Estimates, from a fitted model

# ML-estimated thermal conductivity [W/(m K)]; ML-estimated volume per atom [Å³]; ML-estimated Debye characteristic temperature [K]
TiMnP 10.7, 12.98, 568
tetragonal Tl4MgI6 (P4nc, No. 104) 0.254, 37.8, 103
CrNi(CO3)2 6.8, 9.32, 620
monoclinic CoAsS4 (C2/m, No. 12) 4.60, 19.05, 307
trigonal Ir2Co3 (P-3m1, No. 164) 64, 12.44, 402
RbY(WO4)2 2.81, 13.50, 315
Cu3SiSe4 3.67, 20.5, 256
Bi2Si2O7 2.25, 13.88, 362
Ca2Mg3ZnAs4 3.42, 22.8, 348
Ba4CdSi2As6 0.96, 29.4, 221
AlBi13Cl6O18 0.91, 18.03, 209
Lu0.91LiGa0.09F4 3.68, 11.55, 360
Cs4Ga9O9 2.25, 19.58, 277
MnCl4 1.53, 24.6, 188
CuSO3 1.86, 12.48, 343
TeS2 1.79, 26.2, 177
orthorhombic YbScO3 (Pnma, No. 62) 4.02, 11.92, 497
LaCaSeO 13.7, 21.6, 279
CsMoAs2O8 1.89, 16.15, 285
CeMn4P12 10.6, 14.45, 645
AuO2 18.8, 12.76, 257
NaBr0.92N0.08 1.25, 26.3, 215
ZrCoTl 4.38, 17.95, 278
Al0.6B0.4N 25.2, 9.04, 1054